Estimated by a model fitted to DFT

ML-estimated r2SCAN+rVV10 predicts that a film of TaGe2(0001) on ScPt3(111) has a work per unit area to separate the interface into two free surfaces of 3.81 J/m^2.
ML-estimated r2SCAN+rVV10 predicts that La(001) on VSi-ended V3Si(001) (A15 structure) (remark: this method has passed no lab check, and failed one on pairs that react) has a reversible work per unit area to separate the interface into two free surfaces of 2.89 J/m^2.
ML-estimated r2SCAN+rVV10 gives a film of BaSnF6(11-20) on SrTiN2(001) a work per unit area to separate the interface into two free surfaces of 0.64 J/m^2.
ML-estimated r2SCAN+rVV10 predicts that a film of TaAs2(20-1) on Ir2P(110) has a work per unit area to separate the interface into two free surfaces of 2.51 J/m^2.
ML-estimated r2SCAN+rVV10 gives a film of MnGa(001) on WSe2(0001) (remark: this method failed a lab check: work of separation) a work per unit area to separate the interface into two free surfaces of 1.01 J/m^2.
ML-estimated r2SCAN+rVV10 predicts that a film of Ir3Si(110) on ScGe(001) has a work per unit area to separate the interface into two free surfaces of 4.56 J/m^2.
ML-estimated r2SCAN+rVV10 predicts that a film of TaO2(101) on Nb5B6(010) has a work per unit area to separate the interface into two free surfaces of 3.13 J/m^2.
ML-estimated r2SCAN+rVV10 gives P63/mmc V2AlC(0001) on Pm-3m KMgF3(110) (remark: this method failed a lab check: work of separation) a work per unit area to separate the interface into two free surfaces of 0.87 J/m^2.
ML-estimated r2SCAN+rVV10 gives R-3c Ti2O3(0001) on Fd-3m Ge(111) (remark: this method failed a lab check: work of separation) a work per unit area to separate the interface into two free surfaces of 1.28 J/m^2.
ML-estimated r2SCAN+rVV10 predicts that a film of tetragonal GeO2(100) on Mg3Sb2(10-11) has a work per unit area to separate the interface into two free surfaces of 0.88 J/m^2.
ML-estimated r2SCAN+rVV10 gives a film of BAs(111)A on CdF2(111) a work per unit area to separate the interface into two free surfaces of 1.89 J/m^2.
ML-estimated r2SCAN+rVV10 gives a film of Ir2P(100) on NiB(111) a work per unit area to separate the interface into two free surfaces of 5.42 J/m^2.
ML-estimated r2SCAN+rVV10 gives a film of Au(100) on Ta(110) a work per unit area to separate the interface into two free surfaces of 4.25 J/m^2.
ML-estimated r2SCAN+rVV10 gives Imma BaAg2(011) on F-43m BP(110) (remark: this method failed a lab check: work of separation) a work per unit area to separate the interface into two free surfaces of 1.26 J/m^2.
ML-estimated r2SCAN+rVV10 gives a film of TbHg(111) on LaRu2(111) a work per unit area to separate the interface into two free surfaces of 3.36 J/m^2.
ML-estimated r2SCAN+rVV10 gives a film of AgGaSe2(110) on LaInO3(100) a work per unit area to separate the interface into two free surfaces of 1.08 J/m^2.